Estimates, from a fitted model

# ML-estimated thermal conductivity [W/(m K)]; ML-estimated formation energy [eV/atom]; ML-estimated Debye temperature [K]
K0.08Rb0.92I | 1.3, -1.70, 110
NbTl3Se4 (P-43m, No. 215) | 0.38, -0.58, 120
PdP3 | 10, -0.33, 400
HfCoAs | 6.3, -0.85, 370
K2PdBr4O12 (P21/c, No. 14) | 1.3, -0.47, 210
Ba8Sn3Ge | 0.50, -0.65, 150
Hf3Pt3Sb4 | 2.4, -0.87, 250
Bi0.95Yb0.05FeO3 | 3.2, -1.54, 310